Within ML-DFT-r2SCAN, largely disordered BaTa on an amorphous HfSiO4 substrate, with 7 interfacial O atoms per nm² (remark: a learned potential made the glass; this method failed a lab check) is found to have an effective work function of the metal on the dielectric of 3.44 eV.
Within ML-DFT-r2SCAN, Zn3Re on amorphous SiO2 (remark: a learned potential made the glass; this method failed a lab check) is found to have an effective work function of the metal on the dielectric of 3.90 eV.
Ga3W on an amorphous HfO2 substrate was studied in ML-DFT-r2SCAN (remark: a learned potential made the glass; this method failed a lab check), where its effective work function of the metal on the dielectric equals 3.90 eV.
crystalline MoTiC2 on an amorphous ZrO2 substrate, with 7 interfacial O atoms per nm² was studied in ML-DFT-r2SCAN (remark: a learned potential made the glass; this method failed a lab check), where its effective work function of the metal on the dielectric equals 4.15 eV.
La on an amorphous ZrO2 substrate was studied in ML-DFT-r2SCAN (remark: a learned potential made the glass; this method failed a lab check), where its effective work function of the metal on the dielectric equals 3.60 eV.
Within ML-DFT-r2SCAN, crystalline Ti3VC4 on an amorphous HfO2 substrate (remark: a learned potential made the glass; this method failed a lab check) is found to have an effective work function of the metal on the dielectric of 4.53 eV.
Within ML-DFT-r2SCAN, BiPb on an amorphous ZrO2 substrate (remark: a learned potential made the glass; this method failed a lab check) is found to have an effective work function of the metal on the dielectric of 4.23 eV.
Cr3Rh on an amorphous HfO2 substrate, with 4.5 interfacial O atoms per nm² was studied in ML-DFT-r2SCAN (remark: a learned potential made the glass; this method failed a lab check), where its effective work function of the metal on the dielectric equals 4.50 eV.
Within ML-DFT-r2SCAN, NiSc on an amorphous HfO2 substrate, with 4.5 interfacial O atoms per nm² (remark: a learned potential made the glass; this method failed a lab check) is found to have an effective work function of the metal on the dielectric of 3.55 eV.
Within ML-DFT-r2SCAN, Zn3Mo on an amorphous ZrO2 substrate, with 2 interfacial O atoms per nm² (remark: a learned potential made the glass; this method failed a lab check) is found to have an effective work function of the metal on the dielectric of 4.20 eV.
Within ML-DFT-r2SCAN, crystalline Ti3ZrC4 on an amorphous Al2O3 substrate, with 4.5 interfacial O atoms per nm² (remark: a learned potential made the glass; this method failed a lab check) is found to have an effective work function of the metal on the dielectric of 3.68 eV.
Within ML-DFT-r2SCAN, Be3Ti on an amorphous HfO2 substrate, with 2 interfacial O atoms per nm² (remark: a learned potential made the glass; this method failed a lab check) is found to have an effective work function of the metal on the dielectric of 3.67 eV.
Within ML-DFT-r2SCAN, crystalline Zr3Mo on an amorphous HfSiO4 substrate, with 4.5 interfacial O atoms per nm² (remark: a learned potential made the glass; this method failed a lab check) is found to have an effective work function of the metal on the dielectric of 3.91 eV.
LuSn on amorphous HfO2 with 7 O/nm² between them was studied in ML-DFT-r2SCAN (remark: a learned potential made the glass; this method failed a lab check), where its effective work function of the metal on the dielectric equals 3.66 eV.
Mo3Sr on an amorphous Al2O3 substrate was studied in ML-DFT-r2SCAN (remark: a learned potential made the glass; this method failed a lab check), where its effective work function of the metal on the dielectric equals 3.30 eV.
Within ML-DFT-r2SCAN, PtY on an amorphous ZrO2 substrate (remark: a learned potential made the glass; this method failed a lab check) is found to have an effective work function of the metal on the dielectric of 3.61 eV.
Within ML-DFT-r2SCAN, crystalline TaAlC2 on an amorphous Al2O3 substrate, with 7 interfacial O atoms per nm² (remark: a learned potential made the glass; this method failed a lab check) is found to have an effective work function of the metal on the dielectric of 4.34 eV.
Within ML-DFT-r2SCAN, crystalline RuN on amorphous ZrO2 (remark: a learned potential made the glass; this method failed a lab check) is found to have an effective work function of the metal on the dielectric of 4.30 eV.
Within ML-DFT-r2SCAN, W3Ta on amorphous Al2O3 (remark: a learned potential made the glass; this method failed a lab check) is found to have an effective work function of the metal on the dielectric of 3.98 eV.
Within ML-DFT-r2SCAN, crystalline Mo3Ta on an amorphous Al2O3 substrate, with 7 interfacial O atoms per nm² (remark: a learned potential made the glass; this method failed a lab check) is found to have an effective work function of the metal on the dielectric of 4.75 eV.
Within ML-DFT-r2SCAN, crystalline HfTaC2 on an amorphous HfO2 substrate (remark: a learned potential made the glass; this method failed a lab check) is found to have an effective work function of the metal on the dielectric of 3.87 eV.
AuLu on an amorphous Al2O3 substrate, with 7 interfacial O atoms per nm² was studied in ML-DFT-r2SCAN (remark: a learned potential made the glass; this method failed a lab check), where its effective work function of the metal on the dielectric equals 3.93 eV.
Within ML-DFT-r2SCAN, crystalline ZrSiN2 on an amorphous Al2O3 substrate (remark: a learned potential made the glass; this method failed a lab check) is found to have an effective work function of the metal on the dielectric of 4.00 eV.
Within ML-DFT-r2SCAN, crystalline Hf on amorphous SiO2 (remark: a learned potential made the glass; this method failed a lab check) is found to have an effective work function of the metal on the dielectric of 3.66 eV.